This thesis concerns Ba2YAlTe5, which has an ML-estimated band gap E_g of 1.64 eV.
This thesis concerns Fe1 O1 P1 Zn1, which has an ML-estimated band gap E_g of 0.47 eV.
This thesis concerns Cl6 Pb4 Se1, which has an ML-estimated band gap E_g of 2.59 eV.
This thesis concerns Sr2.82Ba0.18Bi1.06N0.97O0.05, which has an ML-estimated band gap E_g of 1.19 eV.
This thesis concerns monoclinic Br6 K2 Ru1 (No. 12), which has an ML-estimated band gap E_g of 0.80 eV.
This thesis concerns As2 Cs2 Gd2 Se9, which has an ML-estimated band gap E_g of 2.32 eV.
This thesis concerns Y0.25Rb0.75O0.7H1.6, which has an ML-estimated band gap E_g of 5.05 eV.
This thesis concerns Rb0.8Cs0.2EuPSe4, which has an ML-estimated band gap E_g of 1.77 eV.
This thesis concerns Na0.17K0.83AsSe2, which has an ML-estimated band gap E_g of 1.83 eV.
This thesis concerns Nd0.5Pr1.5Ti2O5S2, which has an ML-estimated band gap E_g of 1.92 eV.
This thesis concerns MoS0.28Se1.72, which has an ML-estimated band gap E_g of 2.01 eV.
This thesis concerns YTiIN2, which has an ML-estimated band gap E_g of 1.49 eV.
This thesis concerns GaAs0.49P0.51, which has an ML-estimated band gap E_g of 2.00 eV.
This thesis concerns trigonal Gd1.85Eu0.15SO2 (No. 164), which has an ML-estimated band gap E_g of 4.04 eV.
This thesis concerns Ba3Si(BiSe4)2, which has an ML-estimated band gap E_g of 1.17 eV.
This thesis concerns trigonal K1 O12 Se2 Ta3 (No. 164), which has an ML-estimated band gap E_g of 3.94 eV.